Estimated by a model fitted to DFT

Task: estimate the ML-predicted r2SCAN+rVV10 result for the Si-terminated RuSi(111)–Ag(001) interface (remark: this method has passed no lab check, and failed one on pairs that react).
Answer: work of separation 2.33 J/m²

Task: estimate the ML-predicted r2SCAN+rVV10 result for orthorhombic Bi2TeO5(100) grown on cubic ZnSe(100).
Answer: work of separation 0.58 J/m²

Q: What does ML-predicted r2SCAN+rVV10 give for F-43m GaAs(110) on P63/mmc TlInS2(10-12)?
A: The work of separation is 0.66 J/m².

Task: estimate the ML-predicted r2SCAN+rVV10 result for orthorhombic SrHfO3(010) grown on tetragonal CdGeAs2(100).
Answer: work of separation 1.2 J/m²

Q: What does ML-predicted r2SCAN+rVV10 give for tetragonal TaAs(101) grown on hexagonal Zn(0001)?
A: The work of separation is 1.71 J/m².

Q: What does ML-predicted r2SCAN+rVV10 give for orthorhombic Fe3Al2Si4(010) grown on rhombohedral CdCN2(01-12) (remark: this method failed a lab check: work of separation)?
A: The work of separation is 1.41 J/m².

Q: What does ML-predicted r2SCAN+rVV10 give for orthorhombic Cu2SnTe3(101) grown on cubic Na2Se(111) (remark: this method failed a lab check: work of separation)?
A: The work of separation is 0.27 J/m².

Q: What does ML-predicted r2SCAN+rVV10 give for cubic ScB12(110) grown on tetragonal V8N(110)?
A: The work of separation is 5.73 J/m².

Task: estimate the ML-predicted r2SCAN+rVV10 result for monoclinic TaSb2(001) grown on trigonal Ta2C(0001).
Answer: work of separation 4.26 J/m²

Q: What does ML-predicted r2SCAN+rVV10 give for bcc Ta(100) grown on cubic PbS(100) (remark: this method failed a lab check: work of separation)?
A: The work of separation is 2.91 J/m².

Q: What does ML-predicted r2SCAN+rVV10 give for Pnma CoB(001) on P-31m Ta2N(0001)?
A: The work of separation is 6.89 J/m².

Q: What does ML-predicted r2SCAN+rVV10 give for tetragonal AgGaSe2(101) grown on cuprite Cu2O(110)?
A: The work of separation is 1.01 J/m².